Surrogate-model predictions

HoN(100) [Fm3̄m] on MgF₂(100) [P4₂/mnm]
functional: ML-r²SCAN+rVV10
work of separation W_sep: 0.5 J m-2

Ti₂O(0001) [P3̄m1] on Yb(110) [Fm3̄m]
functional: ML-r²SCAN+rVV10
work of separation W_sep: 2.38 J m-2

NiAl(110) on MgWO4(−111) (wolframite structure)
functional: ML-r²SCAN+rVV10
remark: this method failed a lab check: a work of adhesion's change between two substrates
work of separation W_sep: 0.93 J m-2

YMg(100) [Pm3̄m] on ZnSe(110) [F4̄3m]
functional: ML-r²SCAN+rVV10
remark: this method failed a lab check: work of separation
work of separation W_sep: 2.03 J m-2

Fd-3m LaRh2(111) on Fdd2 PdF4(010)
functional: ML-r²SCAN+rVV10
remark: this method failed a lab check: work of separation
work of separation W_sep: 7.02 J m-2

ThRh₃(111) [Pm3̄m] on Nb₅Si₃(101) [I4/mcm]
functional: ML-r²SCAN+rVV10
work of separation W_sep: 4.14 J m-2

Fm-3m Co(100) on Pmn21 Ag3AsS4(010)
functional: ML-r²SCAN+rVV10
remark: this method failed a lab check: work of separation
work of separation W_sep: 2.01 J m-2

Fd-3m HfMo2(100) on Cmcm Ta3N5(110)
functional: ML-r²SCAN+rVV10
remark: this method failed a lab check: work of separation
work of separation W_sep: 3.74 J m-2

Y₄C₅(110) [Pbam] on Sr₃SiO(010) [Pnma]
functional: ML-r²SCAN+rVV10
remark: this method failed a lab check: work of separation
work of separation W_sep: 1.41 J m-2

Pt(111) [Fm3̄m] on V₃Si(110) [Pm3̄n]
functional: ML-r²SCAN+rVV10
work of separation W_sep: 6.06 J m-2

CuBS₂(110) [I4̄2d] on ThCl₄(101) [I4₁/amd]
functional: ML-r²SCAN+rVV10
work of separation W_sep: 0.22 J m-2

P4/nmm TaMoN(001) on Fm-3m NaI(100)
functional: ML-r²SCAN+rVV10
remark: this method failed a lab check: work of separation
work of separation W_sep: 0.63 J m-2

Er(101̄1) [P6₃/mmc] on HfRu(110) [Pm3̄m]
functional: ML-r²SCAN+rVV10
work of separation W_sep: 3.33 J m-2

Co₂MnSi(110) [Fm3̄m] on LaSF(001) [P4/nmm]
functional: ML-r²SCAN+rVV10
remark: this method failed a lab check: work of separation
work of separation W_sep: 1.3 J m-2

NbO(100) [Pm3̄m] on ZrS(001) [P4/nmm]
functional: ML-r²SCAN+rVV10
work of separation W_sep: 1.63 J m-2

CuAu(101) on Ta-ended TaN(10−11) (tungsten carbide structure)
functional: ML-r²SCAN+rVV10
remark: this method has passed no lab check, and failed one on pairs that react
work of separation W_sep: 3.51 J m-2

GdVO₄(110) [I4₁/amd] on AlN(101̄0) [P6₃mc]
functional: ML-r²SCAN+rVV10
work of separation W_sep: 1.3 J m-2

W(100) [Im3̄m] on Rb₂PbCl₆(100) [Fm3̄m]
functional: ML-r²SCAN+rVV10
remark: this method failed a lab check: work of separation
work of separation W_sep: 1.42 J m-2

Pm-3n Nb3Au(110) on R-3c Al2O3(01-12)
functional: ML-r²SCAN+rVV10
remark: this method failed a lab check: work of separation
work of separation W_sep: 2.14 J m-2

MoSi₂(110) [I4/mmm] on AlP(111)A [F4̄3m]
functional: ML-r²SCAN+rVV10
remark: this method failed a lab check: work of separation
work of separation W_sep: 1.65 J m-2

Tc(101̄1) [P6₃/mmc] on CrO₂(100) [P4₂/mnm]
functional: ML-r²SCAN+rVV10
work of separation W_sep: 2.78 J m-2

Na₂PtO₂(010) [Immm] on AuBr(001) [P4₂/ncm]
functional: ML-r²SCAN+rVV10
work of separation W_sep: 0.54 J m-2

Pt₃Si(111̄) [C2/m] on Zn(0001) [P6₃/mmc]
functional: ML-r²SCAN+rVV10
work of separation W_sep: 2.48 J m-2

BeSe(110) [F4̄3m] on HfSiO₄(101) [I4₁/amd]
functional: ML-r²SCAN+rVV10
work of separation W_sep: 1.03 J m-2